1. hexagonal Sc$_2$Al$_2$InNi$_3$Pd$_7$ (P6$_3$mc): ML-r2SCAN Poisson coefficient 0.344
2. Ba3Zn2Ga2 (C2/m): ML-r2SCAN Poisson coefficient 0.328
3. cubic beryllium zirconium telluride BeZr$_2$Te$_4$ (Fd-3m): ML-r2SCAN+rVV10 Poisson coefficient 0.301
4. Ca2Pd3Ag (R-3m): ML-r2SCAN Poisson coefficient 0.328
5. orthorhombic La-Zr-In compound LaZrIn$_4$ (Pmma): ML-r2SCAN Poisson coefficient 0.287
6. monoclinic Y$_{12}$AsP$_2$N$_9$ (Pm): ML-r2SCAN+rVV10 Poisson coefficient 0.233
7. monoclinic Ba$_3$Al$_2$O$_5$Cl$_2$ (Cm): ML-r2SCAN Poisson coefficient 0.295
8. monoclinic silver copper fluoride Ag$_2$Cu$_2$F$_7$ (Cm): ML-r2SCAN+U Poisson coefficient 0.358
9. monoclinic BaCaInIrO$_6$ (Cm): ML-r2SCAN Poisson coefficient 0.326
10. hexagonal Cr$_2$InSb$_3$Pt$_9$Au$_3$ (P-6m2): ML-r2SCAN Poisson coefficient 0.404
11. MnIn7GaSi42Pd5 (R-3): ML-r2SCAN Poisson coefficient 0.272
12. triclinic Y(ReO$_3$)F (P-1): ML-r2SCAN Poisson coefficient 0.297